* MoCr2Pt8 (space group C2/m, No. 12): ML-DFT (r2SCAN) worst-axis resistivity scaling figure of merit ρ0 × λ 24.0 ×10⁻¹⁶ Ω m²
* La6NiAl2 (space group P-62m, No. 189): ML-DFT (r2SCAN) density of states at the Fermi level 1.00 per eV per atom